Machine-learning estimates, not calculations

crystal & functional & remark & interface separation energy [J/m²] \\
\hline
Pm-3m LaPd3(100) on I4/m Hf5Te4(110) & ML-r²SCAN+rVV10 & - & 2.17 \\
Pm-3m Pd3Sn(111) on P63/mmc CuScO2(10-10) & ML-r²SCAN+rVV10 & this method failed a lab check: work of separation & 0.9 \\
orthorhombic CsCuO (100) covered by cubic cobalt monosilicide (100) & ML-r²SCAN+rVV10 & this method failed a lab check: work of separation & 0.98 \\
α-CdP$_{2}$ (110) covered by hafnium oxide (011) [Pbca] & ML-r²SCAN+rVV10 & - & 1.19 \\